# A fitted model's guesses for real and hypothetical materials (not calculations)

ML-r2SCAN+rVV10 run on yttrium gallium sulfide (YGaS₂) (space group R3̄m, No. 166) finished: estimated band gap = 1.1 eV
ML-DFT-r2SCAN run on RaCdPF (space group P63mc), (10-10) surface finished: E_vac − E_VBM = 3.5 eV